Compound	Space group	Functional	Result
C6H4BrNO3	P21/c	ML-DFT-r2SCAN	ε_∞ (r2SCAN) 3.2
RbAlMo2O8	P-3m1	ML-DFT-r2SCAN	ε_∞ (r2SCAN) 2.8
Ag2MnGeS4	I-4	ML-r2SCAN and HSE06	electronic part of the relative permittivity (ε_el) 5.8
CdSn4GeO11	P2/c	ML-DFT-HSE06	electronic part of the relative permittivity (ε_el) 3.9
CaAlF5	C2/c	ML-DFT-HSE06	electronic part of the relative permittivity (ε_el) 1.9
LaOF	P21/c	ML-DFT-r2SCAN	electronic part of the relative permittivity (ε_el) 3.4
C6H8MnF8O4	Pnnm	ML-DFT-HSE06	electronic part of the relative permittivity (ε_el) 2.0
ZnHg2Te3	Cc	ML-r2SCAN and r2SCAN+rVV10	electronic part of the relative permittivity (ε_el) 12